At the ML-HSE06 + spin-orbit coupling level, In0.3125Al0.6875N/Al0.0625Ga0.9375N on GaN(10−10) (remark: this method failed a lab check) shows a VBO (first layer − the second layer) of 0.0 eV.

At the ML-r²SCAN+rVV10 level, CaBAu₇O₆F₂₈ (R-3, #148) shows a valence-band hole effective mass of 19 m_0.

At the ML-r²SCAN+U level, Cs₂NiPu₃O₁₂ (P-1, #2) shows a valence-band hole effective mass of 7 m_0.

At the ML-DFT-r2SCAN level, MgRh₆Ca₅ (Immm, #71) shows an E_f of -0.4 eV per atom.